Task: estimate the ML-r2SCAN+rVV10 result for I41/amd YSi2(001) on Cmcm ZrSi2(021) (remark: this method failed a lab check).
Answer: work of separation 2.1 J m-2

Task: estimate the ML-r2SCAN+rVV10 result for a film of Mo₅Si₃(101) (I4/mcm) on MgTiO₃(011̄2) (R3̄) (remark: this method failed a lab check).
Answer: work of separation 1.8 J m-2

Task: estimate the ML-r2SCAN+rVV10 result for a film of Ti(101̄0) (P6₃/mmc) on Pd(111) (Fm3̄m) (remark: this method failed a lab check).
Answer: work of separation 5.7 J m-2

Task: estimate the ML-r2SCAN+rVV10 result for Im-3m W(110) on P63/mmc MoSe2(0001), fit 2 (remark: this method failed a lab check).
Answer: work of separation 1.4 J m-2

Q: What does ML-r2SCAN+rVV10 give for a film of SrPd₅(101̄0) (P6/mmm) on MgB₄(100) (Pnma) (remark: this method failed a lab check)?
A: The work of separation is 2.9 J m-2.

Task: estimate the ML-r2SCAN+rVV10 result for a film of CsS(101) (Immm) on As₂S₃(010) (P2₁/c) (remark: this method failed a lab check).
Answer: work of separation 0.3 J m-2

Task: estimate the ML-r2SCAN+rVV10 result for Imm2 Cu2GeTe3(010) on Pnma SnSe(100) (remark: this method failed a lab check).
Answer: work of separation 0.3 J m-2

Task: estimate the ML-r2SCAN+rVV10 result for a film of Rb₂PtS₂(011) (Immm) on LiI(110) (Fm3̄m), coincidence cell 2 (remark: this method failed a lab check).
Answer: work of separation 0.3 J m-2

Task: estimate the ML-r2SCAN+rVV10 result for Fm-3m TbAs(100) on I-42d ZnSnSb2(110) (remark: this method failed a lab check).
Answer: work of separation 0.7 J m-2

Q: What does ML-r2SCAN+rVV10 give for a film of Bi₂TeO₆(010) (Cmce) on YAlO₃(100) (Pnma) (remark: this method failed a lab check)?
A: The work of separation is 2.4 J m-2.

Q: What does ML-r2SCAN+rVV10 give for R-3m NaN3(01-12) on F-43m NiMnSb(110) (remark: this method failed a lab check)?
A: The work of separation is 0.5 J m-2.

Task: estimate the ML-r2SCAN+rVV10 result for a film of TiN(100) (Fm3̄m) on AlF₃(101̄4) (R3̄c), coincidence cell 2 (remark: this method failed a lab check).
Answer: work of separation 0.8 J m-2